Estimates, from a fitted model

Columns: ML-estimated Young's modulus [GPa]; ML-estimated highest phonon frequency [cm⁻¹]; ML-estimated shear modulus [GPa]; ML-estimated hardness [GPa]; ML-estimated atomic volume [Å³]
Y₃Si₂ = 130, 308, 54, 5.8, 24
P₅SiB₂ = 180, 748, 73, 11.9, 14.7
MnCu₂Ge = 90, 205, 32, 2.87, 13.0
HfCoBi = 180, 213, 71, 5.7, 19.3
Ni0.1Pt0.9 = 200, 196, 76, 1.29, 14.7
Ti₀.₉₂Hf₀.₀₈N = 460, 621, 190, 20.7, 9.8
Ti₀.₄Hf₀.₆C = 440, 640, 190, 27.5, 11.9
B₃SbO₆ = 66, 1516, 27, 6.0, 11.7
NdMn₅.₀₉Fe₀.₉₁Si₆ = 270, 468, 110, 11.4, 13.4
Hf₀.₂₂Nb₀.₇₈B₂ = 541, 830, 220, 23.9, 9.1
Ti₀.₈₉Si₀.₁₁ = 160, 343, 63, 6.4, 16.8
Hf₀.₆Nb₀.₄Ni₂ = 230, 287, 80, 7.3, 13.4
ZnTe(I₂O)₂ = 19, 641, 7.1, 1.31, 33
LaAlRu = 90, 338, 33, 5.4, 21
InAu = 62, 152, 21, 1.39, 21
ErAl₂Ru₂ = 150, 389, 57, 5.7, 16.9
Re₀.₄Mo₀.₆O₂ = 270, 758, 110, 13.0, 10.9
Ti₃Si₀.₄Ge₀.₆C₂ = 320, 683, 130, 3.32, 12.2
Ba₂Fe(SH)₆ = 35, 2124, 13, 1.44, 18.1
TbAl4 (P4/mbm) = 110, 373, 43, 4.29, 19.3
Ti₀.₃₀₆Hf₀.₀₅₄Ta₀.₄₃V₀.₂₁C = 490, 730, 210, 33.6, 10.6
Ba₀.₄₂Sb₁₁.₄₅Ni₄Sn₀.₅₅ = 110, 224, 43, 4.75, 23
Ba₀.₉₂Ni₄Sb₄Sn₈ = 110, 205, 41, 4.34, 23
Ga₂(FeSn)₃ = 130, 273, 52, 4.32, 16.7
OsNb = 260, 167, 100, 3.72, 16.0
MgRh₂ = 140, 294, 52, 3.26, 15.3
Ta₀.₅₈Ti₀.₃₉V₀.₀₃Si₀.₁C₀.₉ = 450, 743, 180, 24.1, 11.2
AlGaNb₃ = 230, 408, 90, 10.7, 16.9
TiC₀.₀₈N₀.₉₂ = 470, 631, 200, 22.6, 9.6
CoFe4B2S = 210, 634, 80, 8.3, 10.1
Sm₂Cr₃Si₂Cl₃O₁₀ = 130, 940, 53, 8.1, 13.7
Fe2V8Sn9N = 160, 404, 64, 4.72, 16.8